Surrogate-model predictions

monoclinic ZrO2 (P21/c), extra, interstitial beryllium atom paired with an extra, interstitial zirconium atom | ML-predicted HSE06 | binding energy of the complex formed via Be_i(+2) + Zr_i(+2) → Be_i–Zr_i(+4): -0.35 eV
monoclinic HfO2, complex of Fe at a site normally held by Hf and the F-on-O substitution at nearest-neighbour separation | ML-HSE06 | binding energy of the +2 complex: -0.17 eV
rutile TiO2 (P42/mnm), H_i interstitial beside a P_O substitution | ML-HSE06 | fixed-charge binding energy (q = +8): 0.16 eV
wurtzite AlN, Sr_Al-Co_i pair | estimated HSE06 | fixed-charge binding energy for Sr_Al(-1) + Co_i(+2) → Sr_Al–Co_i(+1): 1.6 eV
4H-SiC, B on Si's site next to Sn on C's site | ML-predicted HSE06 | binding energy of the complex formed via B_Si(-1) + Sn_C(0) → B_Si–Sn_C(-1): 1.32 eV
bixbyite In2O3 (Ia-3), Ca on In's site next to a vacancy of O | ML-HSE06 | binding energy, neutral complex from neutral partners: 2.93 eV
Hf0.5Zr0.5O2 in hafnia's polar orthorhombic form, with Hf and Zr in alternate (001) planes, Ti on Hf's site next to interstitial Li | ML-HSE06 | binding energy (positive if they attract) (between neutral defects): 2.2 eV
β-Ga2O3, C atom at an interstitial site paired with an extra, interstitial Cl atom | ML-estimated HSE06 | binding energy at E_F = the host's own trapped hole's level: -0.23 eV
InGaZnO4 (P2/m), Ti substituting for Zn immediately neighbouring substitutional Ba on the In site, an ordered alloy | surrogate HSE06 | binding energy evaluated at the valence band's top: -0.25 eV
rutile GeO2 (P42/mnm), Ga_O-H_i pair | ML-HSE06 | binding energy for all-neutral constituents: 2.08 eV
zinc-blende SiGe, Cr at an interstitial site paired with Ag at a site normally held by Ge at nearest-neighbour distance, an ordered alloy | ML-estimated HSE06 | binding energy (positive if they attract) (Ag_Ge(-1) + Cr_i(0) → Ag_Ge–Cr_i(-1)): 1.44 eV
diamond-cubic Ge (Fd-3m), Ag_Ge-Mn_Ge complex | ML-HSE06 | defect-pair binding energy for Ag_Ge(0) + Mn_Ge(0) → Ag_Ge–Mn_Ge(0): 1.11 eV
cubic BN, Hf_B-P_N complex | estimated HSE06 | charge-neutral pair binding energy: 0.02 eV
α-Al2O3, Zn substituting for Al immediately neighbouring Sn on the Al sublattice | estimated HSE06 | fixed-charge binding energy for Sn_Al(+1) + Zn_Al(+1) → Sn_Al–Zn_Al(+2): -0.3 eV
zinc-blende GaAs, first-neighbour pair formed by an extra H atom between lattice sites and substitutional C on the As site | estimated HSE06 | binding energy evaluated at the valence band's top: 1.36 eV
zinc-blende ZnTe, 1NN complex of C at an interstitial site with the Sn_Zn substitutional defect | ML-predicted HSE06 | binding energy in the neutral charge state: 1.11 eV
wurtzite GaN, K_i defect directly beside the S_N substitutional defect | estimated HSE06 | binding energy for all-neutral constituents: -0.45 eV
cuprite Cu2O, Be_Cu-Ca_Cu pair | ML-estimated HSE06 | reaction energy gain for Be_Cu(+1) + Ca_Cu(+1) → Be_Cu–Ca_Cu(+2): 0.01 eV
C (Fd-3m), Pd occupying one C site next to a single Mg atom replacing C | ML-predicted HSE06 | pair binding energy for a Fermi level at mid-gap: 5.92 eV
wurtzite ZnO, 1NN complex of one Ca atom in place of a host Zn atom with H at an interstitial site | ML-estimated HSE06 | binding energy (positive if they attract) (Fermi level at the valence band's top): 0.23 eV
zircon, ZrSiO4, nearest-neighbor pair of P substituting for Si and Ag on the Si site | estimated HSE06 | binding energy of the -1 complex: 0.8 eV
α-quartz SiO2, nearest-neighbour pair of Sn substituting for Si and the P_O substitutional defect | estimated HSE06 | neutral complex dissociation energy: 1.01 eV
zircon-type hafnium(IV) silicate, vanadium interstitial paired with a Ti atom occupying a Hf lattice site | surrogate HSE06 hybrid DFT | association energy (energy cost of separating the pair) for (Ti$_{Hf}$-vanadium$_{i}$)$^{•••}$ formed from Ti$_{Hf}^{×}$ + vanadium$_{i}^{•••}$: 0.54 eV
rutile SnO2 (P42/mnm), interstitial H next to interstitial vanadium (V, which isn't a vacancy) | ML-estimated HSE06 | E_b (energy cost of separating the pair) for (H_i–vanadium_i)[2+] formed from H_i[1+] + vanadium_i[1+]: -0.01 eV